Output of a DFT surrogate for possibly hypothetical materials (not simulated directly)

According to ML-r2SCAN meta-GGA, Sr6InAl in I4/mmm has a reflectivity (450 nm) of 43.6 %.